Estimated by a model fitted to DFT

Compound	Theory	Remark	W_sep [J/m²]
film of rock-salt HgPo (110) on trigonal SiO2 (01-11)	estimated r2SCAN+rVV10	this method failed a lab check: work of separation	0.6
film of monoclinic GdNbO4 (110) on β-BeO2H2 (001)	estimated r2SCAN+rVV10	-	1.1
film of tetragonal VNi3 (101) on cubic Ge (100)	estimated r2SCAN+rVV10	this method failed a lab check: work of separation	3.4
film of cubic Sc3InN (110) on tetragonal Hf3Te2 (001)	estimated r2SCAN+rVV10	-	1.2
Pnma MoGe2(001) on Fm-3m KI(110)	estimated r2SCAN+rVV10	this method failed a lab check: work of separation	0.5
film of tetragonal HfH2 (101) on 1T-PdTe2 (0001)	estimated r2SCAN+rVV10	-	1.4
film of tetragonal TiAl (101) on D88 Ti5Si3 (0001)	estimated r2SCAN+rVV10	-	3.5
film of Chevrel-phase Mo3Te4 (01-12) on cubic ZrO2 (110)	estimated r2SCAN+rVV10	this method failed a lab check: work of separation	0.6